# Approximate values from a learned model for possibly hypothetical materials

crystal  symmetry  functional  colour CIELAB (L*)
orthorhombic Ga2Ir2Ge  #60  ML-DFT-r2SCAN  71.3